Rough figures, taken from calculations and perturbed at random

approximate HSE06 gives a nearest-neighbor pair of a Ta_Hf substitution and N in place of one O atom in monoclinic HfO2 an energy released by the reaction N_O(+2) + Ta_Hf(+1) → N_O–Ta_Hf(+3) of -0.53 eV.
approximate HSE06 gives the Ge_Al-Mg_Al complex in α-Al2O3 a 0/-2 charge-state transition energy above the VBM of 6.15 eV.
approximate HSE06 gives a vacancy left by a missing C atom and one S atom in place of a host C atom side by side in 4H-SiC a binding energy for S_C(+2) + v_C(+1) → S_C–v_C(+3) of -0.14 eV.
approximate HSE06 predicts that the N-on-O substitution and the Li interstitial side by side in α-quartz SiO2 has a binding energy of the 0 complex of 2.15 eV.
approximate HSE06 predicts that Mg at a site normally held by Ga and Mg occupying one Ga site side by side in wurtzite GaN [P63mc] has a thermodynamic charge transition level (-1/-2) from the valence band of 0.86 eV.